Estimates for ideal, clean interfaces

Q: What does ML-predicted r2SCAN+rVV10 give for cubic SrPd₂(110) grown on cubic ThO₂(110) (remark: this method failed a lab check: work of separation)?
A: The separation work is 1.3 J/m².

Q: What does ML-predicted r2SCAN+rVV10 give for hexagonal ZnO(101̄0) grown on trigonal Hf₂N₂S(0001)?
A: The separation work is 1.8 J/m².

Q: What does ML-predicted r2SCAN+rVV10 give for cubic SrTiO₃(110) grown on tetragonal BaSrTi₂O₆(100) [perovskite (110)]?
A: The separation work is 2.9 J/m².

Q: What does ML-predicted r2SCAN+rVV10 give for tetragonal Ti₄O₅(100) grown on tetragonal Nb₄N₅(100)?
A: The separation work is 4.1 J/m².

Task: estimate the ML-predicted r2SCAN+rVV10 result for hexagonal Ru₇B₃(112̄0) grown on cubic Ir(110).
Answer: separation work 5.5 J/m²

Task: estimate the ML-predicted r2SCAN+rVV10 result for face-centered cubic Ag(111) grown on pyrochlore Gd₂Sn₂O₇(110) (remark: this method failed a lab check: work of separation).
Answer: separation work 0.7 J/m²

Q: What does ML-predicted r2SCAN+rVV10 give for cubic ZrRh₃(110) grown on cubic ScPt₃(100)?
A: The separation work is 4.5 J/m².

Q: What does ML-predicted r2SCAN+rVV10 give for tetragonal SmSF(001) grown on cubic CuBr(110)?
A: The separation work is 0.6 J/m².

Task: estimate the ML-predicted r2SCAN+rVV10 result for monoclinic Bi₂O₃(010) grown on trigonal BaZnO₂(101̄0).
Answer: separation work 0.8 J/m²

Q: What does ML-predicted r2SCAN+rVV10 give for cubic RhSi(100) grown on rhombohedral LiRhO₂(101̄4) (remark: this method failed a lab check: work of separation)?
A: The separation work is 1.9 J/m².

Task: estimate the ML-predicted r2SCAN+rVV10 result for rhombohedral B(101̄1) grown on trigonal MgCl₂(0001).
Answer: separation work 0.3 J/m²

Task: estimate the ML-predicted r2SCAN+rVV10 result for α-Al(111) grown on trigonal SiO₂(101̄0) (remark: this method failed a lab check: work of separation).
Answer: separation work 2.4 J/m²

Task: estimate the ML-predicted r2SCAN+rVV10 result for a NiAl(110) coating on B-ended NbB₂(0001) (remark: this method has passed no lab check, and failed one on pairs that react).
Answer: ideal work of separation (W_sep) 3.3 J/m²

Task: estimate the ML-predicted r2SCAN+rVV10 result for orthorhombic TiSi(110) grown on cubic Mg₂Ge(110) (remark: this method failed a lab check: work of separation).
Answer: separation work 1.6 J/m²

Task: estimate the ML-predicted r2SCAN+rVV10 result for hexagonal Hf₅Si₃(0001) grown on cubic MgPd(111).
Answer: separation work 4.1 J/m²

Task: estimate the ML-predicted r2SCAN+rVV10 result for Fm-3m Ca(111) on Fm-3m Ag(100).
Answer: separation work 1.7 J/m²

Q: What does ML-predicted r2SCAN+rVV10 give for L12 ScRh₃(100) grown on NaCl-type NdTe(100)?
A: The separation work is 2.9 J/m².

Task: estimate the ML-predicted r2SCAN+rVV10 result for tetragonal TaRu(110) grown on monoclinic Nb₂Se₃(101̄).
Answer: separation work 1.9 J/m²

Task: estimate the ML-predicted r2SCAN+rVV10 result for P-421m BaTe3(100) on Pnma CsPbBr3(010).
Answer: separation work 0.5 J/m²

Task: estimate the ML-predicted r2SCAN+rVV10 result for V(110) on BeO(11−20) (wurtzite structure) (remark: this method failed a lab check: a work of adhesion's change between two substrates).
Answer: ideal work of separation (W_sep) 1.5 J/m²

Q: What does ML-predicted r2SCAN+rVV10 give for rhombohedral perovskite LaCuO₃(112̄0) grown on orthorhombic V₆Si₅(011)?
A: The separation work is 3.6 J/m².

Q: What does ML-predicted r2SCAN+rVV10 give for P63/mmc La(0001) on I4/mcm Co2B(101)?
A: The separation work is 3.6 J/m².

Q: What does ML-predicted r2SCAN+rVV10 give for cubic HfW₂(110) grown on L12 NbRh₃(110)?
A: The separation work is 6.2 J/m².

Q: What does ML-predicted r2SCAN+rVV10 give for orthorhombic BiInO₃(010) grown on cubic BaSnO₃(100)?
A: The separation work is 1.5 J/m².

Q: What does ML-predicted r2SCAN+rVV10 give for cubic Cu₃Au(111) grown on hexagonal C(0001)?
A: The separation work is 0.4 J/m².

Q: What does ML-predicted r2SCAN+rVV10 give for I4/mcm CoSn2(101) on Fm-3m HfN(100)?
A: The separation work is 1.7 J/m².

Q: What does ML-predicted r2SCAN+rVV10 give for monoclinic Pt₃Si(110) grown on hexagonal Pd₂Ge(112̄1)?
A: The separation work is 3 J/m².

Q: What does ML-predicted r2SCAN+rVV10 give for cubic ZrB₁₂(100) grown on hexagonal Tb(0001)?
A: The separation work is 4.2 J/m².

Q: What does ML-predicted r2SCAN+rVV10 give for P63/mmc Mg(0001) on R-3m B6P(0001) (remark: this method failed a lab check: work of separation)?
A: The separation work is 2.9 J/m².

Task: estimate the ML-predicted r2SCAN+rVV10 result for D019 Ti₃Al(202̄1) grown on TaN(112̄0) [P6̄m2].
Answer: separation work 4.6 J/m²

Q: What does ML-predicted r2SCAN+rVV10 give for rhombohedral Bi₂Te₂Se(0001) grown on rhombohedral NaLuS₂(0001)?
A: The separation work is 0.3 J/m².

Q: What does ML-predicted r2SCAN+rVV10 give for tetragonal PaAs₂(001) grown on hexagonal MnTe(101̄0) (remark: this method failed a lab check: work of separation)?
A: The separation work is 0.7 J/m².